Properties predicted by machine learning for materials that may not exist

| Formula | Symmetry | System | Functional | Remark | Result |
|---|---|---|---|---|---|
| Ho3Y3AlGe2 | Amm2 | (001) surface | ML-DFT-r2SCAN | - | surface energy 1.08 J/m² |
| titanium rhodium iridium arsenide Ti2RhIrAs2 | No. 6 | point defect N_{As} | ML-r²SCAN with HSE06 band edges | further charges may be stable | transition level above valence band (+1/0) 0.29 eV |
| Ta20.6Ge5.7Zr3.6O70.1 glass | - | - | ML-r²SCAN with HSE06's shift | a learned potential made the glass; this method failed a lab check | estimated Tauc gap 4.82 eV |
| Cs3PdH5 | P4/mbm | - | ML-DFT-r2SCAN | - | electronic permittivity 3.18 |
| BaLa2Se2S2 | No. 24 | - | ML-DFT-HSE06 | - | estimated band gap 2.67 eV |
| LiInSe2 | Pna21 | Ni on Li's site | ML-DFT-HSE06 | further charges may be stable | transition level above valence band (+1/0) 1.58 eV |
| Ag-Au-In compound Ag2Au8In | No. 12 | - | ML-DFT-r2SCAN | - | plasma frequency 7.25 eV |
| K0.5Ag0.5Ta0.75Nb0.25O3/BiScO3 interface (substrate: NaTaO3(001)) | - | - | an ML model of a dielectric-dependent hybrid+SOC | this method failed a lab check | electron barrier from the first layer into the second 1.00 eV |
| Mg-Sn compound Mg3Sn2 | No. 127 | interchange of one Sn atom and one Mg atom, charge: 0 | ML-DFT-r2SCAN | - | energy to exchange two nearby atoms 0.98 eV |
| magnesium gold germanide Mg2AuGe2 | No. 127 | - | ML-DFT-HSE06 | - | estimated band gap 0.00 eV |
| Al0.6875Ga0.3125As/Al0.375Ga0.625As interface (substrate: Al0.375Ga0.625Sb(001)) | - | - | ML-HSE06+SOC | this method failed a lab check | electron barrier from the first layer into the second -0.20 eV |
| amorphous As14Ga12S74 | - | - | an ML model of a learned potential | - | density 2.66 g/cm³ |
| P4/nmm BaHBr(001) on top of P-4m2 AlInP2(100) [zincblende (110)] | - | - | ML-r²SCAN+rVV10 | this method failed a lab check | work of separation 0.28 J/m² |
| SiAs in bilayer form | - | - | ML-r²SCAN+rVV10 | this method failed a lab check | work of separation 0.257 J/m² |
| magnesium zinc oxide Mg4ZnO5 | No. 65 | - | ML-r²SCAN, quasi-harmonic to first order | - | mean linear thermal expansion at 300 K by r2SCAN 11.2 10⁻⁶/K |
| amorphous Si67Al22Fe11 oxynitride with 20% N | - | - | ML-r²SCAN+rVV10 | a learned potential made the glass | density 2.81 g/cm³ |
| Ti-Mn-Pd compound Ti5Mn2Pd3 | No. 166 | (10-14) surface | ML-DFT-r2SCAN | - | work function 3.76 eV |
| Al–Si–O–N glass (37.1 at.% Al, 7.1 at.% Si, 27.9 at.% O and 27.9 at.% N) | - | - | ML-r²SCAN+rVV10 | a learned potential made the glass | Young's modulus 199 GPa |
| Mg4InNTe4 | Cmc21 | - | ML-DFT-HSE06 | - | estimated band gap 1.96 eV |
| V3Zn2InCoPd9(10-10) slab | No. 157 | - | ML-DFT-r2SCAN | - | work function 4.53 eV |
| 1L InSe in contact with Ni(111) | - | - | ML-r²SCAN+rVV10 with HSE06 band edges | this method failed a lab check | electron barrier 0.35 eV |
| Sr12Al5Ge15 | I-42m | (101) surface | ML-DFT-r2SCAN | - | work function 3.23 eV |
| P4/mmm TiAlN2(001) [rock salt (100)] on top of I4/mcm TlInTe2(110) | - | - | ML-r²SCAN+rVV10 with HSE06 band edges | this method failed a lab check | electron barrier -0.16 eV |
| Immm CsS(010) on top of Pbca PdSe2(001) | - | - | ML-r²SCAN+rVV10 | this method failed a lab check | work of separation 0.34 J/m² |
| gallium scandium nitride GaSc3N4 | No. 215 | migration of the Sc vacancy, ion charge: 3, path: the easiest | ML-r²SCAN on a learned potential's paths | - | migration barrier 1.67 eV |
| Y4Rh3Cu | P4/mmm | - | ML-DFT-r2SCAN | - | plasma frequency 4.66 eV |
| calcium cobalt oxide CaCoO2 | No. 63 | (110) surface | ML-DFT-r2SCAN | - | ionization potential 2.53 eV |
| In0.0625Ga0.9375As/In0.375Al0.625P interface (substrate: InP(110)) | - | - | ML-HSE06+SOC | this method failed a lab check | hole barrier from the first layer into the second 0.69 eV |
| Si2Sb2S6 | Pc | (010) surface, from the bulk band edges | ML-DFT-r2SCAN | - | ionization potential 6.13 eV |
| CuBTe2 | No. 33 | - | ML-DFT-HSE06 | without LO-TO splitting | highest zone-center phonon frequency 570 cm⁻¹ |
| Pnma SrSnO3(010)/P41212 SiO2(001) stack | - | - | ML-r²SCAN+rVV10 with HSE06 band edges | - | valence offset (film less substrate) 1.51 eV |
| Rb6GaRuF15 | P-1 | - | ML-DFT-r2SCAN | without LO-TO splitting | highest zone-center phonon frequency 641 cm⁻¹ |